# Output of a DFT surrogate (not calculations)

glassy In16Te59Se25 / ML-r2SCAN with HSE06's shift (remark: a learned potential made the glass; this method failed a lab check) / predicted Tauc gap: 0.70 eV
amorphous Zr85Hf15 oxynitride with 61% N / ML-r2SCAN with HSE06's shift (remark: a learned potential made the glass; this method failed a lab check) / predicted Tauc gap: 2.83 eV
glassy Ge14Te45Se41 / ML-r2SCAN with HSE06's shift (remark: a learned potential made the glass; this method failed a lab check) / predicted Tauc gap: 0.91 eV
amorphous Hf41Sr32Ta19Si8 oxide / ML-r2SCAN with HSE06's shift (remark: a learned potential made the glass; this method failed a lab check) / predicted Tauc gap: 5.31 eV
glassy Sb23Se41Te36 / ML-r2SCAN with HSE06's shift (remark: a learned potential made the glass; this method failed a lab check) / predicted Tauc gap: 0.77 eV
melt-quenched amorphous Sb20W80 / ML-r2SCAN with HSE06's shift (remark: a learned potential made the glass; this method failed a lab check) / predicted Tauc gap: 2.53 eV
glassy B0.6Mg0.21Si0.19O1.084N0.271 / ML-r2SCAN with HSE06's shift (remark: a learned potential made the glass; this method failed a lab check) / predicted Tauc gap: 5.73 eV
amorphous Bi89Te11 oxide / ML-r2SCAN with HSE06's shift (remark: a learned potential made the glass; this method failed a lab check) / predicted Tauc gap: 3.07 eV